None of the values below was calculated or measured; each is a machine-learned estimate of what the named method would yield. Some random noise has been added.

ML-estimated HSE06 puts the association energy (neutral defects, positive means attraction) for a defect pair of substitutional Si on the O site and Zn in an interstitial position (Si_O–Zn_i) in antiferrodistortive strontium titanate at about 2.2 eV.
Applied to a pair made of a Ge substitutional on W and a Cu substitutional on W in 2H-tungsten(IV) selenide (P6_3/mmc, hexagonal), ML-estimated HSE06 gives the complex binding energy for neutral pair from neutral constituents (positive = bound) as 0.3 eV.
Result for the Mn_i–N_P complex in zinc-blende gallium phosphide (F-43m, #216), ML-estimated HSE06 level, complex binding energy (positive if bound) for neutral pair from neutral constituents: about 0.9 eV.
Note that the ML-estimated HSE06 binding energy E_b (positive if bound) for neutral defects for a defect pair of a vacancy on the O sublattice and an In-on-Si substitution in zircon-type hafnium(IV) silicate is 5.61 eV.
The ML-estimated HSE06 result for the association energy (neutral pair from neutral constituents, positive means attraction) of Pd_{i}-W_{i} in anatase TiO2 is 0.3 eV.
What does ML-estimated HSE06 give for the complex binding energy (neutral pair from neutral constituents, isolated defects minus complex) of Cl on O's site next to interstitial S in β-Ga2O3 (C2/m)? about 1.4 eV.
The ML-estimated HSE06 functional places the binding energy of the complex (positive means attraction) for neutral defects for a nearest-neighbor V_O–Mo_Ge pair in rutile GeO2 at 1.27 eV.
The table lists the ML-estimated HSE06 binding energy (energy released when two neutral defects form a neutral pair) for cobalt on the Te sublattice as a nearest neighbour of the Cr_Te substitutional defect in single-layer MoTe$_2$ as about 0.96 eV.
For the Br_F–Cu_i center in fluorite CaF2, we find the ML-estimated HSE06 binding energy (positive if they attract) (between neutral defects) to be -0.35 eV.
For the binding energy Eb (neutral pair from neutral constituents, positive means attraction) for interstitial N next to interstitial Pt in wurtzite GaN (P63mc), the ML-estimated HSE06 value is 2.71 eV.
We report the ML-estimated HSE06 E_bind (neutral pair from neutral constituents, > 0 is attractive) for Ag at the B position paired with Bi at the As position in cubic boron monoarsenide (F-43m, No. 216) as 0.55 eV.
For the Sc-Cr pair (Sc_i–Cr_i) in anatase (titania), ML-estimated HSE06 gives the binding energy (positive if they attract) (between neutral defects) as -0.02 eV.
With ML-estimated HSE06, the binding energy (positive if they attract) (between neutral defects) for the complex formed by an Au interstitial defect and an Au interstitial defect in 3C-SiC is 1.9 eV.
